Estimates, from a fitted model

For each compound: ML-estimated melting point [kelvin]; ML-estimated thermal conductivity [W/(cm K)]; ML-estimated energy of formation [eV/atom]
ZnGa4P4S is 1648 0.151 -0.62
Ag1 Lu2 is 1324 0.182 -0.25
I4 Se1 is 382 0.0062 0.03
ErBe is 1525 0.212 -0.13
GaIn3 is 389 0.60 -0.04
Cs4BaY4C2Br10 is 1150 0.0053 -1.81
Eu12Rh is 964 0.0099 -0.17
YAl4 is 1347 0.287 -0.36
Gd2Cl is 1483 0.0325 -1.37
Fe8 Gd26 Sn9 is 1400 0.0163 -0.52
Mg9 Ru8 Tb26 is 1112 0.0116 -0.27
Sm26Mn8Sn9 is 1347 0.0125 -0.51
Fm-3m TiMn2Sn is 1513 0.088 -0.30
Hf1 Ru2 is 2343 0.106 -0.40
Ag1 F6 In1 Rb2 is 1042 0.0128 -2.56
B1 Cl1 Mg2 P2 is 1229 0.0464 -0.89
Al1 F6 Rb2 Tl1 is 958 0.0115 -3.14
Br6 Eu1 K3 is 905 0.0099 -2.03
H14 Ho3 Sb1 is 859 0.0292 -0.33
K8 O6 Si1 is 1076 0.0134 -1.92
Nb3S5 is 1683 0.0373 -1.25
Ho1 S2 Ta1 is 2192 0.112 -1.63
Hf3Mg2I4Br12 is 830 0.0068 -1.53
Ti4NiCl is 1556 0.0281 -0.64
Al9 Nd26 Ru8 is 1052 0.0089 -0.40
Cs<sub>0.3</sub>Rb<sub>1.7</sub> is 317 0.345 -0.01
P1 S3 Tl3 is 641 0.00451 -0.39
Tl2Ge(AsSe3)2 is 643 0.00465 -0.27
SAl is 1374 0.116 -1.22
Ba2TeP2O9 is 1408 0.0166 -2.67
I3 Ir1 is 829 0.0201 -0.22
Rb3TbI6 is 933 0.0051 -1.68